# Approximate values from a learned model for materials that may not exist (not simulated directly)

Crystal & Space group & Functional & Plasma frequency ω$_{p}$ [eV] \\
\hline
rhombohedral Nb$_{2}$TaSe$_{8}$ & R$\bar{3}$ & ML-r2SCAN & 2.06 \\